Surrogate-model predictions

ML-predicted DFT (r2SCAN) gives As_i migration in zinc-blende TeZn [F-43m] (+1 charge state) a migration barrier of 0.51 eV. surrogate hybrid DFT (HSE06) gives Cl on As's site next to Mg on B's site in cubic BAs [F-43m] (remark: shallow levels aren't counted) a transition level above valence band (+1/0) of 1.19 eV. estimated hybrid DFT (HSE06) predicts that Ti on B's site next to a vacancy of B in h-BN [P63/mmc] has a binding energy (positive if they attract) (Ti_B(+1) + v_B(-1) → Ti_B–v_B(0)) of 3.07 eV. ML-predicted hybrid DFT (HSE06) predicts that Hf migration by the vacancy mechanism in AlN [P63mc] (wurtzite, on Al's site, paired with a vacancy of Al, charge -2) has a migration barrier of 2.68 eV. ML-estimated hybrid DFT (HSE06) gives the Fe_Y–Hf_Y complex in cubic O3Y2 [Ia-3] (remark: shallow levels aren't counted) a transition level above valence band (+1/0) of 2.79 eV. surrogate hybrid DFT (HSE06) predicts that the Ge_Mg–Na_Mg complex in MgO [Fm-3m] has a binding energy (positive if they attract) (Fermi level at the conduction band's bottom) of -0.72 eV. ML-estimated hybrid DFT (HSE06) predicts that the Si_Ga–Mn_i complex in wurtzite GaN [P63mc] (remark: shallow levels aren't counted) has a transition level above valence band (+4/+3) of 0.06 eV. ML-estimated hybrid DFT (HSE06) gives the P_Ti–Se_O complex in rutile (O2Ti) a binding energy (positive if they attract) (P_Ti(+1) + Se_O(+4) → P_Ti–Se_O(+5)) of 0.56 eV.